Approximate values from a learned model for real and hypothetical materials.

formula, symmetry, theory, vibrational free energy (100 K) [meV/atom]
Na₃SnSc₃O₈, "R32, rhombohedral", ML-r2SCAN meta-GGA, 60.8
Zn₂PdV₂O₈, "P1̄, triclinic", ML-r2SCAN meta-GGA, 67.6
FeCuSb₂, "P3̄m1, trigonal", ML-r2SCAN meta-GGA, 18.6
Tb₂O₂Se, "P3̄m1, trigonal", ML-r2SCAN meta-GGA, 43.3
MnTe₂, "Pnnm, orthorhombic", ML-r2SCAN meta-GGA, 13.0
Ba₃ThF₁₀, "Cmcm, orthorhombic", ML-r2SCAN meta-GGA, 35.3
Ca₄As₂Se, "Fd3̄m, cubic", ML-r2SCAN+rVV10, 23.9
PaSe, P-3m1, ML-r2SCAN+rVV10, 16.5
CsGdZnTe₃, "Cmcm, orthorhombic", ML-r2SCAN+rVV10, 7.3
LaGe2P, Pm, ML-r2SCAN meta-GGA, 25.2
Zr₃Rh₄, "R3̄, rhombohedral", ML-r2SCAN meta-GGA, 19.9
Dy₂HfO₅, "Pnma, orthorhombic", ML-r2SCAN meta-GGA, 58.2
FeRh₄Pt, "P4/mmm, tetragonal", ML-r2SCAN meta-GGA, 26.9
Y3NiAl3As2, P-62m, ML-r2SCAN meta-GGA, 31.0
Co₃H₂, "P3̄1c, trigonal", ML-r2SCAN meta-GGA, 100.1
Na₄PbO₄, "P1̄, triclinic", ML-r2SCAN meta-GGA, 45.3
CuHg₂HoSe₄, "Pmn2₁, orthorhombic", ML-r2SCAN meta-GGA, 10.1
HfNb₃Ni₃C₇, "Cmmm, orthorhombic", ML-r2SCAN meta-GGA, 72.5
Ba₂NiPt, "R3m, rhombohedral", ML-r2SCAN meta-GGA, 7.3
ScTl₂, "P6₃/mmc, hexagonal", ML-r2SCAN meta-GGA, 4.6
Al₂RhO₂F₅, "R3̄c, rhombohedral", ML-r2SCAN meta-GGA, 74.3
MgSiP₂, "I4̄2d, tetragonal", ML-r2SCAN meta-GGA, 53.4
Sr₂MnC₂O₇, "P4̄2₁m, tetragonal", ML-r2SCAN+U, 87.4
AlNi₂I₂, "P3̄m1, trigonal", ML-r2SCAN meta-GGA, 24.2